Surrogate-model predictions

ML-predicted HSE06 gives a complex of one Se atom in place of a host Si atom and the Fe interstitial at nearest-neighbour separation in diamond cubic Si a binding energy (positive if they attract) (Se_Si(+1) + Fe_i(+1) → Se_Si–Fe_i(+2)) of 0.16 eV. surrogate HSE06 predicts that a complex of interstitial Co and the Be_i defect at nearest-neighbour separation in monoclinic HfO2 has a E_B (neutral) of 0.45 eV. ML-predicted HSE06 predicts that a complex of oxygen substituting for silicon and scandium on the silicon site in α-quartz SiO2 [P3221] has a binding energy of the neutral pair of 2.78 eV. ML-estimated HSE06 gives substitutional F on the O sublattice paired with substitutional Sc on the Ti sublattice in rutile TiO2 an association energy for F_O(0) + Sc_Ti(-1) → F_O–Sc_Ti(-1) of 0.06 eV. ML-predicted HSE06 gives Si substituting for Al next to interstitial C in α-Al2O3 [R-3c] a neutral binding energy of 3.59 eV. ML-predicted HSE06 gives a single C vacancy adjacent to Cd on the C sublattice in diamond a pair binding energy at total charge -3 of 6.81 eV. estimated HSE06 gives In on Si's site next to Sn on C's site in 4H-SiC a pair binding energy at total charge +1 of 1.13 eV.